Rough figures, taken from calculations and perturbed at random

approximate HSE06 predicts that the (C_Al–Cl_O) defect complex in corundum (Al2O3) (remark: C_Al–Cl_O(-2) can rearrange into a lower defect; C_Al–Cl_O(-2) has rearranged away from the named sites; C_Al–Cl_O can rearrange into a lower defect; the host may rearrange around C_Al(-3)) has a binding energy for C_Al^{-3} + Cl_O^{+1} -> (C_Al-Cl_O)^{-2} (positive means attraction) of 3.59 eV.
approximate HSE06 predicts that the (P_Ge–Sb_Ge) defect complex in Ge has a binding energy for P_Ge^{+1} + Sb_Ge^{+1} -> (P_Ge-Sb_Ge)^{+2} (positive means attraction) of -0.52 eV.
approximate HSE06 gives the (Al_Zn–N_Se) defect complex in ZnSe a binding energy for Al_Zn^{+1} + N_Se^{-1} -> (Al_Zn-N_Se)^{0} (positive means attraction) of 1.22 eV.
approximate HSE06 predicts that the (Ca_Al–V_N) defect complex in AlN has a binding energy for n-type limit, E_F = E_c (positive means attraction) of 0.81 eV.
approximate HSE06 predicts that the (Al_Ga–V_Ga) defect complex in GaN has a binding energy for neutral defects (positive means attraction) of 0.18 eV.
approximate HSE06 gives the (Ge_Si–Cr_i) defect complex in Si a binding energy for Ge_Si^{0} + Cr_i^{+1} -> (Ge_Si-Cr_i)^{+1} (positive means attraction) of -0.11 eV.
approximate HSE06 gives the (Ca_Zr–La_Zr) defect complex in baddeleyite (ZrO2) (remark: the host may rearrange around Ca_Zr–La_Zr(0); the host may rearrange around Ca_Zr(0)) a binding energy for Ca_Zr^{0} + La_Zr^{0} -> (Ca_Zr-La_Zr)^{0} (positive means attraction) of 1.17 eV.
approximate HSE06 predicts that the (Cd_Ga–Cd_Ga) defect complex in GaP has a binding energy for neutral defects (positive means attraction) of -0.08 eV.
approximate HSE06 predicts that the (N_O–Sn_Si) defect complex in alpha-quartz SiO2 (P3_221) (remark: the host may rearrange around N_O–Sn_Si(+2)) has a binding energy for N_O^{+1} + Sn_Si^{0} + h⁺ -> (N_O-Sn_Si)^{+2} (positive means attraction) of 0.88 eV.
approximate HSE06 predicts that the (Mg_Hf–Y_Hf) defect complex in ferroelectric orthorhombic HfO2 has a binding energy for Mg_Hf^{-2} + Y_Hf^{-1} -> (Mg_Hf-Y_Hf)^{-3} (positive means attraction) of -0.21 eV.
approximate HSE06 predicts that Be on B's site next to interstitial H in BN (F-43m) has a binding energy for n-type limit, E_F = E_c (positive means attraction) of -0.23 eV.
approximate HSE06 predicts that the (C_Si–O_i) defect complex in beta-Si3N4 (remark: C_Si–O_i(0) can rearrange into a lower defect; C_Si–O_i can rearrange into a lower defect) has a binding energy for neutral defects (positive means attraction) of 1.83 eV.